- ZrSc2Si5B2 [P4/mbm, no. 127]: ML-r²SCAN predicted bandgap energy 0.0 eV